Note: every value here is a machine-learned estimate of the named method's result; none was calculated or measured. Some random noise has been added.

The pair binding energy that ML-estimated HSE06 assigns to a single Na interstitial and an interstitial Cl atom in adjacent positions in the zinc-blende CdTe lattice (remark: all defects neutral) is 1.6 eV.
This section concerns a vacant O site in the first coordination shell of Br occupying one O site in polar orthorhombic HfO2 (remark: all defects neutral), whose pairwise binding energy in ML-estimated HSE06 is 0.1 eV.
The ML-estimated HSE06 pairing energy (isolated neutral defects minus neutral pair, positive if bound) for an extra Pt atom between lattice sites and S at an interstitial site on neighbouring sites in CdTe is 1.42 eV.
The pair stabilization energy (energy saved by combining two neutral defects into a neutral complex) for interstitial Pd immediately neighbouring interstitial Ni in θ-Al2O3, according to ML-estimated HSE06, is about 1.6 eV.
The short answer is that the ML-estimated HSE06 complex binding energy (sum of the two neutral formation energies minus that of the neutral pair) for a single Li adatom with the Br_S substitutional defect as its nearest neighbour in monolayer MoS2 is 0.8 eV.
Result for the Cr adatom with a single La atom replacing Mo as its nearest neighbour in monolayer MoSe2, ML-estimated HSE06 level, neutral-state binding energy: 1.36 eV.
What does ML-estimated HSE06 give for the pair binding energy (energy of the isolated neutral defects minus that of the neutral pair) of Br on the N sublattice directly beside the Mg-on-B substitution in bulk hexagonal BN? 7.01 eV.
The complex binding energy (sum of the two neutral formation energies minus that of the neutral pair) that ML-estimated HSE06 assigns to the Zr adatom paired with an adsorbed Pd atom at nearest-neighbour distance in monolayer MoS2 is 1.8 eV.
Going by ML-estimated HSE06, the pair binding energy (energy of the isolated neutral defects minus that of the neutral pair) for substitutional Nb on the Al site adjacent to substitutional Co on the Al site in AlAs should be about 1.1 eV.
At the ML-estimated HSE06 level, the pair binding energy for a complex of an interstitial Pd atom and a single F atom replacing Sb at nearest-neighbour separation in zinc-blende GaSb (remark: all defects neutral) is about 1.52 eV.
ML-estimated HSE06 pair binding energy (energy of the isolated neutral defects minus that of the neutral pair) for substitutional P on the O site adjacent to substitutional Ca on the Ti site in anatase TiO2: 1.99 eV.
Result for the Br-on-Sb substitution with one Ag atom in an interstitial position as its nearest neighbour in zinc-blende GaSb, ML-estimated HSE06 level, binding energy (energy released when two neutral defects form a neutral pair): about 0.34 eV.
When a single Mn atom replacing Ti directly beside N occupying one O site in TiO2 (P42/mnm) is treated with ML-estimated HSE06, the binding energy (drop in energy from two distant neutral defects to one neutral pair) is about 1.75 eV.
